# Output of a DFT surrogate for real and hypothetical materials

According to ML-r2SCAN+rVV10, Ba10As2P3I3O13 (P3m1) has a bulk modulus B$_{0}$ of 40.9 GPa.
According to ML-r2SCAN+rVV10, Na$_{3}$Li$_{6}$LaY$_{2}$P$_{6}$ (P$\bar{1}$) has a bulk modulus B$_{0}$ of 54 GPa.